Estimates for ideal, clean interfaces

When hexagonal LiPd(0001) with a B2 YbIn(111) overlayer is calculated with ML-r2SCAN+rVV10, the work of separation is 2.5 J/m2.

When cubic PtAl(111) with a cubic RhSi(111) overlayer is calculated with ML-r2SCAN+rVV10, the work of separation is 4.4 J/m2.

We ran ML-r2SCAN+rVV10 on the Mo(110)/TiSi2(001) (C54 type) interface (remark: this method has passed no lab check, and failed one on pairs that react) and found that its work of separation is 4.5 J/m2.

We ran ML-r2SCAN+rVV10 on the Pd(111)/orthorhombic perovskite-type LaInO3(010) interface (remark: this method failed a lab check: a work of adhesion's change between two substrates) and found that its work of separation is 2 J/m2.

We ran ML-r2SCAN+rVV10 on tetragonal CuInSe2(101) with an orthorhombic CrB(010) overlayer (remark: this method failed a lab check: work of separation) and found that its work of separation is 2.3 J/m2.

When Cu3Au-type NbIr3(100) with a monoclinic Pt5Se4(001) overlayer is calculated with ML-r2SCAN+rVV10, the work of separation is 2.9 J/m2.

We ran ML-r2SCAN+rVV10 on Fm-3m PtIn2(110) on Pbcn AlTaO4(010) (remark: this method failed a lab check: work of separation) and found that its work of separation is 0.9 J/m2.

We ran ML-r2SCAN+rVV10 on β-Co(110) with a monoclinic TaTe2(20-1) overlayer and found that its work of separation is 1.6 J/m2.